Machine-learning estimates, not calculations

Compound & Symmetry & Case & Functional & Result \\
\hline
4H-SiC & - & S substituting for C as a nearest neighbour of the Cr_i defect & ML-estimated HSE06 & pair binding energy at total charge +1 1.06 eV \\
cubic diamond (C) & - & Ag on C's site next to interstitial O & ML-estimated HSE06 & binding energy (positive if they attract) (Fermi level at mid-gap) 3.1 eV \\
bixbyite Sc2O3 & - & extra, interstitial Sc atom beside Ga in place of one Sc atom & surrogate HSE06 & binding energy (positive if they attract) (between neutral defects) 1.94 eV \\
α-quartz SiO2 & P3221 & single Be atom replacing Si next to Ga at a site normally held by Si & ML-predicted HSE06 & complex binding energy with E_F at mid-gap -1.11 eV \\
cubic Y2O3 & Ia-3 & complex of a single Sr atom replacing Y and a single N interstitial at nearest-neighbour separation & estimated HSE06 & stabilization energy of the pair in Sr_Y(-1) + N_i(+2) → Sr_Y–N_i(+1) 0.95 eV \\
wurtzite GaN & - & Hf_Ga-O_i complex & estimated HSE06 & binding energy of the pair in charge state -1 1.67 eV \\
monoclinic ZrO2 & P21/c & Ag on the Zr site paired with As in place of one O atom & ML-predicted HSE06 & binding energy for Ag_Zr(-1) + As_O(+7) → Ag_Zr–As_O(+6) 3.28 eV \\
wurtzite ZnO & - & Al occupying one Zn site paired with the Li_i defect at nearest-neighbour distance & estimated HSE06 & binding energy (positive if they attract) (between neutral defects) -0.59 eV \\